Output of a DFT surrogate for materials that may not exist (not simulated directly).

1. Cu3MgO13Ti3W2 (P21): ML-HSE06 reflectance below the gap 0.19
2. S2I2O11 (P21/c): ML-HSE06 reflectance below the gap 0.09
3. InNbO6Si (P42nm): ML-HSE06 reflectance below the gap 0.12
4. AcAgP2Se8Sn (Pccn): ML-HSE06 reflectance below the gap 0.21
5. NiH6C5S3N2O3 (P3): ML-HSE06 reflectance below the gap 0.08
6. CaFeLaO6Pt (Pc): ML-HSE06 reflectance below the gap 0.17
7. SrGe2O5 (P-1): ML-r2SCAN reflectance below the gap 0.10
8. Ba6PdSe5 (C2/m): ML-HSE06 reflectance below the gap 0.16
9. BaF4Mn (I4/mcm): ML-HSE06 reflectance below the gap 0.037
10. Bi6O16TiV2 (C2): ML-HSE06 reflectance below the gap 0.15
11. ordered MgS0.875Se0.125 (F-43m): ML-r²SCAN and r²SCAN+rVV10 reflectance below the gap 0.11
12. Ba4Li3FeF16 (I4/mcm): ML-r²SCAN and HSE06 reflectance below the gap 0.055
13. O6RhSrY2 (P21/c): ML-HSE06 reflectance below the gap 0.13
14. Ni2O4Zr (R3c): ML-HSE06 reflectance below the gap 0.13
15. Ce2Co2O7 (Fd-3m): ML-PBEsol+U reflectance below the gap 0.26
16. F6TaTl (P1): ML-r2SCAN reflectance below the gap 0.052
17. manaksite (KMnNaO10Si4): ML-HSE06 reflectance below the gap 0.045
18. B4GaK3O9 (C2/c): ML-HSE06 reflectance below the gap 0.046
19. AsCdP (Pc): ML-r²SCAN and r²SCAN+rVV10 reflectance below the gap 0.28
20. ZnGa2Cu2PtS7 (P-1): ML-r2SCAN reflectance below the gap 0.25
21. Ba10Si3Ge2S20 (P-1): ML-r2SCAN reflectance below the gap 0.14
22. F6SeSr4 (P212121): ML-r2SCAN reflectance below the gap 0.061
23. Al2Cu2SeTe3 (C2): ML-r²SCAN and r²SCAN+rVV10 reflectance below the gap 0.23
24. Mn2Nb2O7 (Fd-3m): ML-HSE06 reflectance below the gap 0.16